Properties predicted by machine learning (not first-principles results)

ML-r2SCAN+rVV10 with HSE06 band edges run on Na(110) (Im3̄m)/ZnIn₂Se₄(001) (I4̄) stack, coincidence cell 2 (remark: this method failed a lab check) finished: electron injection barrier = 0.07 eV
ML-r2SCAN+rVV10 with HSE06 band edges run on V₂GaC(101̄0) (P6₃/mmc)/PbS(100) (Fm3̄m) stack (remark: this method failed a lab check) finished: electron injection barrier = -0.26 eV